Estimated by a model fitted to DFT

{"compound": "θ-Al₂O₃", "space_group": "C2/m, No. 12", "system": "oxygen interstitial neighboring a copper interstitial defect (Oᵢ–Cuᵢ)", "method": "estimated HSE", "remark": "shallow levels aren't counted", "(2+/1+) level relative to the valence band maximum [eV]": 1.62}
{"compound": "4H-SiC", "system": "titanium replacing silicon neighboring oxygen replacing silicon (Ti_Si–O_Si)", "method": "ML-HSE", "Eb (positive means attraction) for O_Si⁰ + Ti_Si⁰ ⇌ (O_Si-Ti_Si)⁰ [eV]": 0.69}
{"compound": "m-HfO₂", "system": "beryllium interstitial defect neighboring cadmium replacing hafnium (Beᵢ–Cd_Hf)", "method": "estimated HSE", "remark": "shallow levels aren't counted", "(0/2-) level relative to the valence band maximum [eV]": 4.94}